Neural-network predictions for real and hypothetical materials

## interface between LaZn and Si(111), with segregated Er
ML-r²SCAN with HSE06 band edges results
remark: this method failed a lab check; 4f levels left out
n-type Schottky barrier: 0.29 eV